orthorhombic sodium lead selenide NaPb₃Se₄(110) surface (space group No. 65); ML-r2SCAN+rVV10; E_surf: 0.44 J/m²
monoclinic SrCsMnNbO₆(001) surface (space group No. 7); ML-r2SCAN+U; E_surf: 0.60 J/m²
tetragonal YPdIn₅ intermetallic (space group No. 123), (100) facet; ML-r2SCAN+rVV10; E_surf: 0.96 J/m²
tetragonal scandium chromium nitride Sc₄CrN₄(310) surface (space group No. 87); ML-r²SCAN; E_surf: 1.41 J/m²
cubic tin titanium ruthenium antimonide Sn₃Ti₄Ru₁₆Sb(110) surface (space group No. 215); ML-r²SCAN; E_surf: 2.17 J/m²
tetragonal Sr₂GaCo₄SiSn₂(101) surface (space group No. 99); ML-r²SCAN; E_surf: 1.12 J/m²
rhombohedral sodium mercury fluoride NaHgF₃(101̄1) surface (space group No. 161); ML-r2SCAN+U; E_surf: 0.44 J/m²
rhombohedral Cu₆Cd₈Al intermetallic (space group No. 148), (21̄1̄6) facet; ML-r²SCAN; E_surf: 0.94 J/m²